Estimates for ideal, clean interfaces

At the ML-r²SCAN+rVV10 level, Fm-3m Al(110) on Pm-3m ThTe(110) shows a work per unit area to separate the interface into two free surfaces of 1.7 J/m2.
According to ML-r²SCAN+rVV10, the orthorhombic YCuS2 (101)/trigonal Sm2O2Se (01-11) interface has a work per unit area to separate the interface into two free surfaces of 0.9 J/m2.
At the ML-r²SCAN+rVV10 level, the orthorhombic PdF4 (110)/orthorhombic AlInN2 (110) [wurtzite (10-10)] interface shows a work per unit area to separate the interface into two free surfaces of 2.6 J/m2.
According to ML-r²SCAN+rVV10, the orthorhombic Nb3B4 (001)/cubic TaC (100) interface has a work per unit area to separate the interface into two free surfaces of 5.3 J/m2.
At the ML-r²SCAN+rVV10 level, the tetragonal W2B (101)/CsCl-type NdCd (110) interface shows a work per unit area to separate the interface into two free surfaces of 3.3 J/m2.
At the ML-r²SCAN+rVV10 level, the fcc Ag (110)/tetragonal Ta2Si (211) interface shows a work per unit area to separate the interface into two free surfaces of 2.6 J/m2.
At the ML-r²SCAN+rVV10 level, the hexagonal WC (10-10)/hexagonal ScB2 (10-11) interface shows a work per unit area to separate the interface into two free surfaces of 4 J/m2.
According to ML-r²SCAN+rVV10, the TaN (10-11) [P-6m2]/cubic RuAl (111) interface has a work per unit area to separate the interface into two free surfaces of 4.8 J/m2.
At the ML-r²SCAN+rVV10 level, the α-AlAsO4 (0001)/rhombohedral YOF (0001) interface shows a work per unit area to separate the interface into two free surfaces of 0.9 J/m2.
At the ML-r²SCAN+rVV10 level, the cubic Li2Se (111)/cubic CdS (111)A interface shows a work per unit area to separate the interface into two free surfaces of 0.8 J/m2.
At the ML-r²SCAN+rVV10 level, the trigonal La2O2S (01-11)/tetragonal PtS (110) interface shows a work per unit area to separate the interface into two free surfaces of 0.9 J/m2.
At the ML-r²SCAN+rVV10 level, the pyrochlore Bi2Ir2O7 (100)/fcc Co (100) interface shows a work per unit area to separate the interface into two free surfaces of 1.9 J/m2.